CrMnRh6 in P4/mmm, Rh and Mn on each other's sites, charge: 0
functional: ML-r²SCAN
site-exchange energy for two neighboring atoms: 0.01 eV

ordered FeGa0.25In0.75 in Pmmm, interchange of one In atom and one Ga atom, charge: 0
functional: ML-r²SCAN
site-exchange energy for two neighboring atoms: 0.02 eV

Y3Pd2Ag3 in P-62m, Pd and Ag on each other's sites, charge: 0
functional: ML-r²SCAN
site-exchange energy for two neighboring atoms: 0.41 eV

PdSc2 in Cm, interchange of one Pd atom and one Sc atom, charge: 0
functional: ML-r²SCAN
site-exchange energy for two neighboring atoms: 1.58 eV

FHoO in P4/nmm, interchange of one F atom and one O atom, charge: 0
functional: ML-r²SCAN
site-exchange energy for two neighboring atoms: 0.45 eV

Li2In in P6/mmm, Li and In on each other's sites, charge: 0
functional: ML-r²SCAN
site-exchange energy for two neighboring atoms: 0.85 eV

Ag3GaHfSn2 in I4mm, interchange of one Hf atom and one Sn atom, charge: 0
functional: ML-r²SCAN
site-exchange energy for two neighboring atoms: 1.06 eV

OOsSiTh in P4/nmm, interchange of one Os atom and one Th atom, charge: 0
functional: ML-r²SCAN
site-exchange energy for two neighboring atoms: 8.46 eV

Mn12P7Tm2 in P-6, interchange of one Mn atom and one Tm atom, charge: 0
functional: ML-r²SCAN
site-exchange energy for two neighboring atoms: 1.78 eV

Ba9Ca3Ga4S28Ti4 in P6_3, interchange of one Ga atom and one Ti atom, charge: 0
functional: ML-r²SCAN
site-exchange energy for two neighboring atoms: 0.95 eV

LiBiF4 in I41/a, Bi and Li on each other's sites, charge: 0
functional: ML-r²SCAN
site-exchange energy for two neighboring atoms: 1.90 eV

Na2Se2Zn in Ibam, interchange of one Na atom and one Zn atom, charge: 0
functional: ML-r²SCAN
site-exchange energy for two neighboring atoms: 1.60 eV

Hf5Mn7O24 in Pc, interchange of one Mn atom and one Hf atom, charge: 0
functional: ML-r²SCAN
site-exchange energy for two neighboring atoms: 1.65 eV

ordered GeS0.75Se0.25 in R3m, interchange of one Ge atom and one S atom, charge: 0
functional: ML-r2SCAN+rVV10
site-exchange energy for two neighboring atoms: 1.72 eV

Al2Se3Sn in Amm2, interchange of one Al atom and one Se atom, charge: 0
functional: ML-r2SCAN+rVV10
site-exchange energy for two neighboring atoms: 4.82 eV

CoSeO3·2H2O in P2_1/c, interchange of one H atom and one Co atom, charge: 0
functional: ML-r2SCAN+U
site-exchange energy for two neighboring atoms: 1.34 eV